compound	method	valence offset (film less substrate) [eV]
I4/mcm Ba3SiO5(001) on Pm-3m RbCaF3(110)	ML-r2SCAN+rVV10 with HSE06 band edges	5.0